Formula	Space group	System	Functional	Remark	Result
P-4m2 AlGaAs2(001) [zincblende (100)] on R-3 La4Ti3O12(0001)	-	-	ML-r2SCAN+rVV10 with HSE06 band edges	-	conduction offset (film less substrate) 0.53 eV
Au₂ZnSc₅	I4/mcm, no. 140	-	ML-DFT-r2SCAN	-	reflectance (550 nm) 50.5 %
Cu4Pt5Mg2	C2/m	-	ML-DFT-r2SCAN	-	volume 14.2 Å³ per atom
Mn₅Ge₃	Cmmm, no. 65	-	ML-DFT-r2SCAN	-	unscreened plasma energy of free electrons 2.98 eV
ThCa5Mg2	Immm	-	ML-DFT-r2SCAN	-	density 2.65 g/cm³
Fe (110)/LaPO₄ (010)	-	-	ML-r2SCAN+rVV10	-	spacing 1.82 Å
Yb2DySbO6	C2/c	-	ML-DFT-r2SCAN	-	Debye temperature of the mean phonon frequency 541 K
Ca₆CdHfB₆O₁₈	R3̄, no. 148	-	ML-r2SCAN shifted to the HSE06 gap	-	onset of direct absorption at 1 per μm 6.57 eV
AlZn₂CuS₄	I4̄2m, no. 121	Zn-site Co, in the growth regime where the defect forms most readily	ML-r2SCAN with HSE06 band edges	further charges may be stable	formation energy with Fermi level at valence band top (charge +2) 0.42 eV
ScSr₂N₃	P1̄, no. 2	-	ML-DFT-r2SCAN	-	vibrational free energy (100 K) 53.7 meV/atom
antiperovskite BiMg₃N	-	calculated at 300 K	ML-DFT-r2SCAN	-	heat capacity weighted anharmonic linewidth percent of frequency 1.82
TaMnSr₂O₆	C2/m, no. 12	-	ML-r2SCAN+U	-	electron density of states mass 1.83 m_e
Ag₇O₁₁N	Fmm2, no. 42	-	ML-DFT-r2SCAN	-	magnetic moment 0.001 μB per atom
Ag₃SbSe₃	Pnma, no. 62	-	ML-r2SCANh	-	density 6.55 g/cm³
Fr3CsSr2Ca2Br12	Fm-3m	-	ML-r2SCAN+rVV10 shifted to the HSE06 gap	-	onset of direct absorption at 10 per μm 6.28 eV
SnZnCuCa	C2/m, no. 12	-	ML-DFT-r2SCAN	-	cohesive energy 3.00 eV/atom